Machine-learning estimates, not calculations

## wurtzite zinc oxide in P6₃mc, defect pair of a gallium substitutional on zinc and interstitial zinc
ML-estimated DFT-HSE06 results
remark: shallow levels aren't counted
trap depth Ec − Et (+3/+1): 0.26 eV